# Output of a DFT surrogate for real and hypothetical materials (not simulated directly)

Compound	Space group	Functional	Mean electron mass [m_e]
Cs3CaCu2Si2Ni3O13	P1	ML-r2SCAN	11
TlTbP2Se6	P21	ML-r²SCAN+rVV10, without spin-orbit coupling, over all directions	1.2
Sr₂Gd₄Nb₂V₂O₁₇	P4/mmm, tetragonal	ML-r2SCAN	1.7
Ba₂Lu₂O₅	Ima2, orthorhombic	ML-r2SCAN	0.6